Estimates, from a fitted model

# ML-estimated formation energy [eV atom⁻¹]; ML-estimated linear expansion coefficient [10⁻⁶ K⁻¹]; ML-estimated highest phonon frequency [THz]; ML-estimated atomic volume Ω [Å³]
Mn6Cu2Sr2Te3O19 | -1.9 9.5 21.5 11.9
Na12Cl2O13 | -1.4 34.5 24.5 13.0
FeWS4 | -0.58 12.5 13.6 18.9
Ir5Ca | -0.14 6.6 7.29 16.9
ZrHf2 | -0.06 6.0 4.17 23
Hg2OF2 | -1.2 18.8 14.9 15.0
Ba2H3Cl (P-3m1, No. 164) | -1.2 19.0 27.9 21
Sn2GeO4 | -1.7 11.4 23.2 16.2
InSI | -0.67 20.1 10.2 32
NbNi2Pb | -0.12 13.5 5.71 15.1
ZnCs4O3 | -1.5 25.2 14.9 27
Rb0.97K0.03I | -1.7 41.7 2.50 49
Te0.38Se0.62 | -0.03 27.9 6.18 29
LuBr3 | -2.1 22.3 6.25 33
GdTePNi | -1.1 13.5 9.92 20
Al4Ni | -0.32 15.1 11.6 15.3